Approximate values: calculated results with some random noise added.

The approximate DFT-HSE06 result for the Eb (neutral defects, positive if bound) of a Li(Be)-B(Be) pair in wurtzite BeO is about 8.15 eV.
Using approximate DFT-r2SCAN, we find that the band offset shift (AlN − GaN) for Sc substituting for Al or Ga at the AlN/GaN(0001) interface (incorporated dose: 0.71x10^14 at/cm2) is about 0.01 eV.
The approximate DFT-r2SCAN result for the 3D migration energy barrier Em of Cl migration by the interstitial mechanism in Al2O3 (R-3c, corundum, charge -1) (remark: In r2SCAN a form with the displaced host atom further from the guest, or the host further rearranged, lies up to 0.2 eV below the lowest compact form; The r2SCAN search in 270 sites also met a path whose top is at only about 0.8 eV) is about 1.0 eV.
The interface segregation energy E_seg with respect to bulk Ge for Pb replacing Ge or Si at the interface between Ge and the Si(001) substrate (incorporated dose: 0.84x10^14 at/cm2), according to approximate DFT-r2SCAN, is about -0.1 eV.
Note on C on O's site next to La on Hf's site in HfZrO4 (Pc, an ordered alloy): metastable ε(-2/-3) − Ev with approximate DFT-r2SCAN is 2.62 eV.
Evaluating the relative energy (In site in the 2nd atomic layer of In0.25Ga0.75As vs. main interface site) for Al substituting for Ga or In at the In0.25Ga0.75As/GaAs(001) interface (incorporated dose: 1.56x10^14 at/cm2) with approximate DFT-r2SCAN gives 0.09 eV.
With the approximate DFT-HSE06 functional, the metastable Ec − ε(0/-1) for the F(O) defect in wurtzite BeO (P63mc) works out to about 1.61 eV.
The 3D migration energy barrier Em obtained with approximate DFT-HSE06 for Br(i) migration in rhombohedral LaAlO3 (1- charge state) is about 1.68 eV.
In this work, the E_seg per defect for the Σ17(530) GB of Mo with its spacious and compact Mo sites both vacant at the approximate r²SCAN (Ansatz, on a learned potential's structure, mesh ang: 32) level is about -2.24 eV.
The approximate DFT-r2SCAN number for the energy to transfer the dopant from the In0.25Ga0.75As interior to the interface of Al in place of Ga or In at the interface of In0.25Ga0.75As on GaAs(001) (1.56×10¹⁴ per cm²) is about -0.01 eV.
Property: impurity segregation energy from the bulk; system: Sb for Si in plane 4 (site 1, with 4 Si as neighbours) at a contact of amorphous Pt0.50Si0.50 on Si, sample 1; approximate r²SCAN (Ansatz, on VASP's structure, k points: 4, spin orbit: False) value: about -0.6 eV.
The value we adopt for the approximate r²SCAN+rVV10 with HSE06 band edges conduction-band edge of the top layer above that of the bottom layer of the HfSe2/GaSe vdW heterojunction is about -1.4 eV.
What does approximate r²SCAN+rVV10 give for the work of separation without relaxation of the MoSi2(110)/single-layer arsenene contact? about 1.1 J m-2.
For an O(N)-Ge(Al) pair in wurtzite AlN (P63mc), the Eb (neutral defects, positive if bound) at the approximate DFT-HSE06 level of theory is about 3.60 eV.
The approximate r²SCAN+rVV10 with HSE06 band edges number for the valence-band edge of the film above that of the substrate of Zr3GeO8(001) [I-42m]/Bi12GeO20(100) [I23] is about -1.00 eV.
We consider a F(i)-F(i) pair in 4H-SiC, for which the approximate DFT-HSE06 metastable Ec − ε(0/-1) is about 1.14 eV.
For reference, the approximate DFT-HSE06 Eb (n-type limit, EF = Ec, positive if bound) for a V(O)-Si(Ge) pair in argutite (GeO2) is about -0.1 eV.
Evaluating the interfacial work of separation for a film of Ta(110) on SiO2(001) (α-cristobalite structure) (remark: this method failed its lab check) with approximate r²SCAN+rVV10 gives about 2.71 J m-2.
